The numbers that follow are not calculations or measurements: all are machine-learned estimates of what the specified method would give. Some random noise has been added.

Checked the ML-DFT-r2SCAN dopant segregation energy (best interface site relative to the semiconductor interior, negative if the interface is preferred) for interstitial carbon at the Ge(111) face beneath a layer of PtSi (remark: an idealized interface) and got -1.8 eV.
According to ML-DFT-HSE06, the interstitial trapping energy for the defect in Ge made by adding the Al_i defect to a vacancy with three S on neighbouring lattice sites (remark: all defects neutral) equals 3.2 eV.
Estimated interfacial segregation energy for boron substituting for Si at the interface that Si(110) forms with HfGe2 (remark: an idealized interface) (ML-DFT-r2SCAN): -0.9 eV.
The table lists the ML-DFT-HSE06 pair binding energy (energy cost of separating the pair) for neutral defects for aluminum in an interstitial position adjacent to hafnium in an interstitial position (Al(i)–Hf(i)) in zinc-blende ZnS (F-43m) as 1.9 eV.
